Estimated by a model fitted to DFT

monoclinic ZrO2, nearest-neighbour pair of the Sn-on-Zr substitution and an interstitial O atom; ML-estimated HSE06; association energy for Sn_Zr(0) + O_i(+2) → Sn_Zr–O_i(+2): 0.13 eV
monoclinic HfO2 (P21/c), Sr on Hf's site next to interstitial vanadium (V, which isn't a vacancy); ML-estimated HSE06; pair binding energy (Fermi level at the host's own trapped hole's level, energy cost of separating the pair): -0.35 eV
SiC, C-site Cr with an adjacent C vacancy with charge -1, 3C; estimated r2SCAN; rate-limiting migration barrier: 4.98 eV